The following values are all machine-learning estimates of the named functional's results, rather than calculations or measurements. Some random noise has been added.

The ML-DFT (r2SCAN) value of the relaxed film-substrate work of separation for baddeleyite-structured HfO2(-111) covered first with 4.6e14 atoms/cm² of C and then with Au(111) (remark: not checked against measurements) is 0.04 J/m2.
ML-DFT (r2SCAN) interfacial segregation energy for the Cu3Se2/Si(100) interface with an interstitial Ag atom (remark: an idealized interface): about -2.0 eV.
The interfacial segregation energy (energy at the preferred interface site, taking the semiconductor interior as zero) obtained with ML-DFT (r2SCAN) for an interface between WGe2 and Si(110) containing As substituting for Si (remark: an idealized interface) is -0.6 eV.
The ML-DFT (r2SCAN) data give the work of adhesion (energy per area to part the interface into relaxed surfaces, leaving the impurity where the energy is lower) for the NiAl(110)/NbN(001) stack with Cl at a coverage of 0.20 ML between the layers (remark: not checked against measurements) as 0.0 J/m2.
